Surrogate-model predictions

La-terminated La$_{2}$SiO$_{5}$(010) with a Ga(010) overlayer; ML-predicted r2SCAN+rVV10 (remark: this method failed a lab check: a work of adhesion's change between two substrates); W$_{sep}$ 0.97 J/m2
ilmenite-type CaSnO$_{3}$(0001) with an Ir(111) overlayer; ML-predicted r2SCAN+rVV10 (remark: this method failed a lab check: work of separation); W$_{sep}$ 0.74 J/m2